Estimates, from a fitted model

# ML-estimated high-frequency dielectric constant; ML-estimated bulk modulus K [GPa]
SrI1.8Br0.2 is 3.72 21.8
Hf0.96Dy0.04O1.9 is 4.41 196
Zn0.13Hg0.87Te is 12.7 44.2
tellurium dichloride is 5.0 14.9
PSi0.816B0.204 is 9.2 35.6
K0.01Cs0.99Br is 2.75 15.6